| Compound | Symmetry | System | Functional | Remark | Result |
|---|---|---|---|---|---|
| monoclinic Lu(SeO3)H | P2_1/m | O-site F, under the most favorable growth conditions for the defect | ML-r2SCAN with HSE06 band edges | further charges may be stable | midgap formation energy 1.7 eV |
| tetragonal Be5B6Si5As16 | P-4 | Si-site Ga | an ML model of the study of a defect (r2SCAN, against HSE06's band edges) | further charges may be stable | formation energy of the defect with the Fermi level at mid-gap, under growth conditions that favour it -0.2 eV |
| C15H14F2N2O | P21212 | interstitial F, in the growth that favours it most | ML-r2SCAN with HSE06 band edges | further charges may be stable | midgap formation energy 1.6 eV |
| Dy7SnAs3Se6S2 | P21 | Se vacancy, in the growth that favours it most | ML-r2SCAN with HSE06 band edges | further charges may be stable | midgap formation energy 1.5 eV |
| tetragonal Ag2CdSnS4 | I-42m | Ag-site As | an ML model of the study of a defect (r2SCAN, against HSE06's band edges, with one trapped carrier's self-interaction removed) | further charges may be stable | formation energy of the defect with the Fermi level at mid-gap, under growth conditions that favour it 1.4 eV |
| triclinic C16H30N4O2S2 | P-1 | S-site Ti, under the most favorable growth conditions for the defect | ML-r2SCAN with HSE06 band edges | further charges may be stable | midgap formation energy 4.3 eV |
| tetragonal copper(I) sulfide | - | Cu-site Er, under the most favorable growth conditions for the defect | ML-r2SCAN with HSE06 band edges | further charges may be stable | midgap formation energy 3.0 eV |
| tetragonal CuAl3As2Se2 | P-4m2 | Se antisite on the As site, under the most favorable growth conditions for the defect | ML-r2SCAN with HSE06 band edges | further charges may be stable | midgap formation energy 0.7 eV |
| orthorhombic vanadium pentoxide | Pmmn | P at an interstitial site, under the most favorable growth conditions for the defect | ML-r2SCAN+rVV10 with HSE06 band edges | further charges may be stable | midgap formation energy -0.4 eV |
| orthorhombic ordered Hg0.25Zn0.75Se | Pmn2_1 | Hg-site Li | an ML model of the study of a defect (r2SCAN+rVV10, against HSE06's band edges, with one trapped carrier's self-interaction removed) | further charges may be stable | formation energy of the defect with the Fermi level at mid-gap, under growth conditions that favour it 0.0 eV |
| monoclinic KAsSe2 | Cc | As-site C, under the most favorable growth conditions for the defect | ML-r2SCAN+rVV10 with HSE06 band edges | further charges may be stable | midgap formation energy 2.5 eV |
| hexagonal Tm3IrGeTe7 | P6_3 | Ir-site Be, under the most favorable growth conditions for the defect | ML-r2SCAN with HSE06 band edges | further charges may be stable | midgap formation energy 0.4 eV |